Machine-learning estimates, not calculations

Within ML-estimated r²SCAN+rVV10, P63/mmc Nb2GaC(0001) on Cmc21 Mg2PN3(100) (remark: this method failed a lab check: work of separation) is found to have an ideal work of separation of 1.75 J/m².

Within ML-estimated r²SCAN+rVV10, a Na(100)/CaNb2O4(100) stack (remark: this method failed a lab check: work of separation) is found to have an ideal work of separation of 0.71 J/m².

Within ML-estimated r²SCAN+rVV10, a MgTa2O6(100)/KHgF3(110) stack is found to have an ideal work of separation of 1.32 J/m².

Within ML-estimated r²SCAN+rVV10, P-6m2 ZrTe(10-10) on P-43m Cu3TaS4(110) (remark: this method failed a lab check: work of separation) is found to have an ideal work of separation of 0.51 J/m².

a TiSi2(010) (Fddd)/W5Si3(110) stack was studied in ML-estimated r²SCAN+rVV10, where its ideal work of separation equals 3.75 J/m².

a TiRu(100)/Sm(0001) stack was studied in ML-estimated r²SCAN+rVV10, where its ideal work of separation equals 4.02 J/m².

an AuZn(111)/Cu2SnTe3(101) stack was studied in ML-estimated r²SCAN+rVV10, where its ideal work of separation equals 1.34 J/m².

Within ML-estimated r²SCAN+rVV10, a Si3Ge(110) [diamond structure (100)]/Bi2MoO6(110) stack is found to have an ideal work of separation of 1.25 J/m².

an InPO4(011)/AlP(100) stack was studied in ML-estimated r²SCAN+rVV10, where its ideal work of separation equals 2.2 J/m².

Within ML-estimated r²SCAN+rVV10, a HfIr3(110)/Mo2N(001) stack is found to have an ideal work of separation of 4.26 J/m².

Within ML-estimated r²SCAN+rVV10, a HfC(100)/HfTe2(0001) stack is found to have an ideal work of separation of 0.67 J/m².

a TaAs2(10-1)/PdTe2(0001) stack was studied in ML-estimated r²SCAN+rVV10, where its ideal work of separation equals 0.7 J/m².

a NbGa3(101)/PtSi(011) stack was studied in ML-estimated r²SCAN+rVV10, where its ideal work of separation equals 2.5 J/m².

a ZrGe(001)/Ba2ZnSb2(110) stack was studied in ML-estimated r²SCAN+rVV10 (remark: this method failed a lab check: work of separation), where its ideal work of separation equals 0.97 J/m².

Within ML-estimated r²SCAN+rVV10, CuZn(110)/Ni2Si(100) (Co2Si structure) (remark: this method has passed no lab check, and failed one on pairs that react) is found to have an ideal work of separation of 3.03 J/m².

a Cu(111)/KBrO3(11-20) stack was studied in ML-estimated r²SCAN+rVV10 (remark: this method failed a lab check: work of separation), where its ideal work of separation equals 0.7 J/m².